Estimates for ideal, clean interfaces

Formula, Functional, Remark, Work of separation W_sep [J/m2]
Sr(001)/Mo2N(001) interface, ML-predicted r²SCAN+rVV10, "this method has passed no lab check, and failed one on pairs that react", 1.62
HfN(100) (Fm-3m)/V3Sb(110) (Pm-3n) interface, ML-predicted r²SCAN+rVV10, -, 4.18
Al(001)/Ta-terminated tungsten carbide-type TaN(10−11) interface, ML-predicted r²SCAN+rVV10, "this method has passed no lab check, and failed one on pairs that react", 3.54
Pd7Se4(010) (P21212)/KI(100) (Fm-3m) interface, ML-predicted r²SCAN+rVV10, this method failed a lab check: work of separation, 0.56